# Predictions of a model fitted to DFT (not calculations)

Crystal, Space group, Theory, Volumetric mass density [g/cc]
LaTa6Ge, "Pmma, orthorhombic", ML-r2SCAN, 13.5